Machine-learning estimates, not calculations

ML-estimated r2SCAN+rVV10 run on Im-3m Mo(100) on P42/mnm CoGa3(001) finished: interface separation energy = 4.3 J/m^2
ML-estimated r2SCAN+rVV10 run on PbBr2(001) [Pnma] on a Sc2O2S(0001) [P63/mmc] substrate finished: interface separation energy = 0.3 J/m^2
ML-estimated r2SCAN+rVV10 run on Hf2Si(001) [I4/mcm] on a V3S(110) [I-42m] substrate finished: interface separation energy = 3.6 J/m^2
ML-estimated r2SCAN+rVV10 run on P42/mnm Ti2N(110) on Fm-3m Al(110) finished: interface separation energy = 3.5 J/m^2
ML-estimated r2SCAN+rVV10 run on La(111) on Ta2Si(112) (CuAl2 structure) (remark: this method has passed no lab check, and failed one on pairs that react) finished: work of interfacial separation per unit area = 2.9 J/m^2
ML-estimated r2SCAN+rVV10 run on PaAs(100) [Fm-3m] on a MoP(0001) [P-6m2] substrate finished: interface separation energy = 3.9 J/m^2
ML-estimated r2SCAN+rVV10 run on Sn(100) [I41/amd] on a CaF2(111) [Fm-3m] substrate (remark: this method failed a lab check: work of separation) finished: interface separation energy = 0.3 J/m^2
ML-estimated r2SCAN+rVV10 run on Ca4Bi2O(001) [I4/mmm] on a LiCl(100) [Fm-3m] substrate finished: interface separation energy = 0.3 J/m^2